## YVO4(110)–Pd(111) interface
ML-r2SCAN+rVV10 with HSE06 band edges results
Schottky barrier height for electrons: 0.76 eV

## R-3m LiRhO2(10-14) on Fd-3m Ge(100)
ML-r2SCAN+rVV10 results
remark: this method failed a lab check
ideal work of separation: 1.85 J m-2

## melt-quenched amorphous H0.53Sr0.47 (1.760 g/cm3)
ML-r2SCAN+rVV10 results
remark: a learned potential made the glass
elastic modulus: 31.1 GPa

## Ag(111) on TaSi2(0001) (C40 structure)
ML-r2SCAN+rVV10 results
remark: this method failed a lab check
ideal work of separation: 2.35 J m-2

## tetragonal intermetallic Mn2ZrOs2Cd in P4/mmm
ML-r²SCAN results
ΔH_f: -0.12 eV per atom

## tetragonal HoOBr in P4/nmm
ML-r²SCAN results
ΔH_f: -3.28 eV per atom

## Rb2MgBi2O5 in P2/m, carriers: electrons
ML-HSE06 with spin-orbit coupling where it matters, over all directions results
electron effective mass: 0.61 mₑ

## tetragonal intermetallic Sr5Pt2Tl in I4/mcm
ML-r2SCAN, quasi-harmonic to first order results
average linear CTE at 300 K (r2SCAN): 17.8 ×10⁻⁶ K⁻¹